Estimated by a model fitted to DFT

{"compound": "MgAu (110) [Pm-3m]/TaP (101) [I41md]", "method": "estimated r2SCAN+rVV10", "W_sep [J/m2]": 2.07}
{"compound": "P4/nmm Ta2Se(001) on Fm-3m TaC(100)", "method": "estimated r2SCAN+rVV10", "W_sep [J/m2]": 0.85}
{"compound": "Nb3Sn (110) [Pm-3n]/Cr3C2 (001) [Pnma]", "method": "estimated r2SCAN+rVV10", "W_sep [J/m2]": 4.67}
{"compound": "P4/nmm ZrS(001) on Pm-3m Ni3Si(111)", "method": "estimated r2SCAN+rVV10", "W_sep [J/m2]": 1.46}
{"compound": "Pm-3m PrHg(110) on R-3m B6O(01-12)", "method": "estimated r2SCAN+rVV10", "remark": "this method failed a lab check: work of separation", "W_sep [J/m2]": 2.75}
{"compound": "CaP (10-10) [P-62m]/Sm2O2S (01-11) [P-3m1]", "method": "estimated r2SCAN+rVV10", "W_sep [J/m2]": 0.96}
{"compound": "FeAl3Si2 (001) [Pbcn]/Tm (0001) [P63/mmc]", "method": "estimated r2SCAN+rVV10", "W_sep [J/m2]": 3.28}
{"compound": "In (101) [I4/mmm]/Ga2AsP (100) [P-4m2] [zincblende (110)]", "method": "estimated r2SCAN+rVV10", "remark": "this method failed a lab check: work of separation", "W_sep [J/m2]": 0.86}
{"compound": "Ba3SnO (100) [Pm-3m]/Sb (0001) [R-3m]", "method": "estimated r2SCAN+rVV10", "W_sep [J/m2]": 1.13}
{"compound": "MoP (10-11) [P-6m2]/Pt (111) [Fm-3m]", "method": "estimated r2SCAN+rVV10", "W_sep [J/m2]": 4.19}
{"compound": "Na (100) [Im-3m]/Nb3Au (100) [Pm-3n]", "method": "estimated r2SCAN+rVV10", "W_sep [J/m2]": 1.43}
{"compound": "TiIr3 (111) [Pm-3m]/SrPd5 (0001) [P6/mmm]", "method": "estimated r2SCAN+rVV10", "W_sep [J/m2]": 4.35}